Re$_2$P/Si(100) contact, with interfacial Bi by ML-r2SCAN meta-GGA → specific interfacial energy 1.45 J/m2
CuAl$_2$/GaP(110) contact by ML-r2SCAN meta-GGA → specific interfacial energy 0.87 J/m2
NbN/Ge(100) contact by ML-r2SCAN meta-GGA → specific interfacial energy 0.82 J/m2
Au$_3$Cu/Ga$_2$AsSb(110) contact by ML-r2SCAN meta-GGA → specific interfacial energy 0.43 J/m2
LaPd$_3$/Si(100) contact, with interfacial Sb by ML-r2SCAN meta-GGA → specific interfacial energy -0.03 J/m2
Ta$_3$Sn/Si(111) contact by ML-r2SCAN meta-GGA → specific interfacial energy 0.43 J/m2
ReB2 on Si(001), with segregated Y by ML-r2SCAN meta-GGA → specific interfacial energy 1.81 J/m2
PdSn/O-terminated diamond(111) contact by ML-r2SCAN meta-GGA → specific interfacial energy -1.78 J/m2
MgCu$_2$/SiGe(110) contact by ML-r2SCAN meta-GGA → specific interfacial energy 0.67 J/m2
InBi on 3C-SiC(001) by ML-r2SCAN meta-GGA → specific interfacial energy 1.73 J/m2
IrO$_2$/N-terminated diamond(100) contact by ML-r2SCAN meta-GGA → specific interfacial energy 2.09 J/m2
TaRu on H-terminated diamond(001) by ML-r2SCAN meta-GGA → specific interfacial energy 2.27 J/m2
Be$_5$Au/ZnO(000$\bar{1}$) contact by ML-r2SCAN meta-GGA → specific interfacial energy -3.80 J/m2
BeCu/Ge(110) contact by ML-r2SCAN meta-GGA → specific interfacial energy 1.20 J/m2
TiSi$_2$/ZnO(000$\bar{1}$) contact by ML-r2SCAN meta-GGA → specific interfacial energy -1.43 J/m2
PdCoO$_2$/4H-SiC(000$\bar{1}$) contact by ML-r2SCAN meta-GGA → specific interfacial energy -3.63 J/m2
AuGa/InGaAs$_2$(001) contact by ML-r2SCAN meta-GGA → specific interfacial energy 0.65 J/m2
Pd2As on InAs(110) by ML-r2SCAN meta-GGA → specific interfacial energy 0.48 J/m2
La$_5$Si$_3$/α-Ga$_2$O$_3$(0001) contact by ML-r2SCAN meta-GGA → specific interfacial energy -4.37 J/m2
Er/AlAs(001) contact by ML-r2SCAN meta-GGA → specific interfacial energy -2.15 J/m2
TiCu/CdSe(000$\bar{1}$) contact by ML-r2SCAN meta-GGA → specific interfacial energy -0.50 J/m2
TiSi on InAs(001) by ML-r2SCAN meta-GGA → specific interfacial energy 0.75 J/m2
Hf5Si3 on AlP(001) by ML-r2SCAN meta-GGA → specific interfacial energy 0.68 J/m2
HfSi/AlN(000$\bar{1}$) contact by ML-r2SCAN meta-GGA → specific interfacial energy 2.31 J/m2
TiNi$_2$Ga/InGaP$_2$(110) contact by ML-r2SCAN meta-GGA → specific interfacial energy 0.50 J/m2
TaPt$_3$/AlGaAs$_2$(001) contact by ML-r2SCAN meta-GGA → specific interfacial energy 0.84 J/m2
PtSn$_2$/CdSe(0001) contact by ML-r2SCAN meta-GGA → specific interfacial energy 0.60 J/m2
Hf$_2$Si/InAlP$_2$(001) contact by ML-r2SCAN meta-GGA → specific interfacial energy 0.27 J/m2
Ni$_5$Ga$_3$/Si(100) contact, with interfacial C by ML-r2SCAN meta-GGA → specific interfacial energy 0.64 J/m2
Yb/AlGaN$_2$(10$\bar{1}$0) contact by ML-r2SCAN meta-GGA → specific interfacial energy -0.40 J/m2
ReB$_2$/Si(100) contact by ML-r2SCAN meta-GGA → specific interfacial energy 2.53 J/m2
V$_3$Sb/Si(110) contact by ML-r2SCAN meta-GGA → specific interfacial energy 0.63 J/m2